crystal	theory	remark	E_c − E_F at the interface [eV]
Ta3AlC2(0001) (P63/mmc)/Ba3P2O8(01-15) (R-3m) Schottky contact	ML-r2SCAN+rVV10 with HSE06 band edges	this method failed a lab check	2.2
V6Si5(010) (Ibam)/B6O(01-12) (R-3m) Schottky contact	ML-r2SCAN+rVV10 with HSE06 band edges	this method failed a lab check	1.0
I4/mcm Zr2Si(211) on R-3m BaSiF6(11-20)	ML-r2SCAN+rVV10 with HSE06 band edges	this method failed a lab check	3.1
NiS(10-11) (R3m)/ZrS2(0001) (P-3m1) Schottky contact	ML-r2SCAN+rVV10 with HSE06 band edges	this method failed a lab check	0.3
TmTl(100) (Pm-3m)/La2O2S(0001) (P-3m1) Schottky contact, fit 3	ML-r2SCAN+rVV10 with HSE06 band edges	this method failed a lab check; 4f levels left out	0.5
ZrTe2(0001) (P-3m1)/ZrO2(111) (Fm-3m) Schottky contact	ML-r2SCAN+rVV10 with HSE06 band edges	this method failed a lab check	2.3
FePt(101) (P4/mmm)/LaAlO3(0001) (R-3c) Schottky contact, fit 2	ML-r2SCAN+rVV10 with HSE06 band edges	this method failed a lab check	1.3
Cu3Sn(100) (Pmmn)/HfO2(101) (P42/nmc) Schottky contact, fit 4	ML-r2SCAN+rVV10 with HSE06 band edges	this method failed a lab check	2.4